glassy GeSbTeS (atomic ratio Ge:Sb:Te:S = 31:59:5:5)
functional: ML-r2SCAN+rVV10
remark: a learned potential made the glass
elastic modulus (E): 39 GPa